These calculated values have been blurred a little, so none is exact.

If you need the E$_{c}$(β-In$_{0.25}$Ga$_{1.75}$O$_{3}$) - E$_{c}$(β-Al$_{1.25}$In$_{0.25}$Ga$_{0.5}$O$_{3}$) for a β-Al$_{1.25}$In$_{0.25}$Ga$_{0.5}$O$_{3}$/β-In$_{0.25}$Ga$_{1.75}$O$_{3}$ heterostructure (substrate: β-Ga$_{2}$O$_{3}$($\bar{2}$01)), approximate dielectric-dependent hybrid + SOC gives about -0.8 eV.
Property: E$_{c}$(CdS$_{0.6875}$Te$_{0.3125}$) - E$_{c}$(ZnTe); system: ZnTe/CdS0.6875Te0.3125 on ZnTe(001); approximate HSE06 + SOC value: about -1.46 eV.
This section concerns an yttrium scandate/lead titanate heterostructure (substrate: PbTiO$_{3}$(001)) (remark: this method failed a lab check: barrier for electrons), whose E$_{c}$(PbTiO$_{3}$) - E$_{c}$(YScO$_{3}$) in approximate dielectric-dependent hybrid + SOC is -3.16 eV.
The approximate HSE06 + SOC result for the E$_{c}$(In$_{0.125}$Al$_{0.75}$Ga$_{0.125}$As) - E$_{c}$(InP) of an indium phosphide/In$_{0.125}$Al$_{0.75}$Ga$_{0.125}$As heterostructure (substrate: InP(001)) is 0.37 eV.
Next is a KTa$_{0.5}$Sb$_{0.5}$O$_{3}$/YLuO$_{3}$ heterostructure (substrate: KTa$_{0.5}$Sb$_{0.5}$O$_{3}$(001)) (remark: this method failed a lab check: barrier for electrons), where approximate dielectric-dependent hybrid + SOC puts the E$_{c}$(YLuO$_{3}$) - E$_{c}$(KTa$_{0.5}$Sb$_{0.5}$O$_{3}$) at 1.9 eV.
The approximate HSE06 + SOC result for the E$_{c}$(AlAs) - E$_{c}$(Al$_{0.1875}$Ga$_{0.8125}$As) of an Al$_{0.1875}$Ga$_{0.8125}$As/aluminum arsenide heterostructure (substrate: GaAs(110)) is 0.1 eV.
Using approximate dielectric-dependent hybrid + SOC, we find that the E$_{c}$(LaScO$_{3}$) - E$_{c}$(CaSnO$_{3}$) for a calcium stannate/lanthanum scandate heterostructure (substrate: LaScO$_{3}$(001)) (remark: this method failed a lab check: barrier for electrons) is about 2.55 eV.
Here the E$_{c}$(In$_{0.4375}$Al$_{0.5625}$As) - E$_{c}$(In$_{0.625}$Al$_{0.375}$P) for an In$_{0.625}$Al$_{0.375}$P/In$_{0.4375}$Al$_{0.5625}$As heterostructure (substrate: In$_{0.625}$Al$_{0.375}$P(001)) is given by approximate HSE06 + SOC as about -0.36 eV.
Within approximate HSE06 + SOC, the E$_{c}$(Si$_{0.96875}$Sn$_{0.03125}$) - E$_{c}$(Si$_{0.84375}$Ge$_{0.15625}$) for a Si$_{0.84375}$Ge$_{0.15625}$/Si$_{0.96875}$Sn$_{0.03125}$ heterostructure (substrate: Si$_{0.75}$Ge$_{0.25}$(001)) comes to 0.32 eV.
In the approximate HSE06 + SOC description of a gallium antimonide/Al$_{0.125}$Ga$_{0.875}$Sb heterostructure (substrate: GaSb(110)), the E$_{c}$(Al$_{0.125}$Ga$_{0.875}$Sb) - E$_{c}$(GaSb) is about -0.1 eV.
If you need the E$_{c}$(In$_{0.75}$Ga$_{0.25}$As) - E$_{c}$(In$_{0.875}$Al$_{0.125}$As$_{0.5}$P$_{0.5}$) for an In$_{0.875}$Al$_{0.125}$As$_{0.5}$P$_{0.5}$/In$_{0.75}$Ga$_{0.25}$As heterostructure (substrate: In$_{0.75}$Ga$_{0.25}$As(001)), approximate HSE06 + SOC gives about -0.15 eV.
Approximate HSE06 + SOC puts the E$_{c}$(GaAs$_{0.0625}$Sb$_{0.9375}$) - E$_{c}$(In$_{0.625}$Ga$_{0.375}$As$_{0.75}$Sb$_{0.25}$) for an In$_{0.625}$Ga$_{0.375}$As$_{0.75}$Sb$_{0.25}$/GaAs$_{0.0625}$Sb$_{0.9375}$ heterostructure (substrate: InAs(001)) at about 0.63 eV.
Going by approximate HSE06 + SOC, the E$_{c}$(GaN) - E$_{c}$(In$_{0.3125}$Al$_{0.5625}$Ga$_{0.125}$N) for an In$_{0.3125}$Al$_{0.5625}$Ga$_{0.125}$N/gallium nitride heterostructure (substrate: GaN(0001)) should be about 0.5 eV.
The approximate HSE06 + SOC result for the E$_{c}$(AlSb) - E$_{c}$(In$_{0.6875}$Ga$_{0.3125}$As) of an In$_{0.6875}$Ga$_{0.3125}$As/aluminum antimonide heterostructure (substrate: InAs(001)) is about 1.1 eV.
This section concerns GaSb/In0.5625Al0.4375As on GaSb(001), whose E$_{c}$(In$_{0.5625}$Al$_{0.4375}$As) - E$_{c}$(GaSb) in approximate HSE06 + SOC is -0.4 eV.
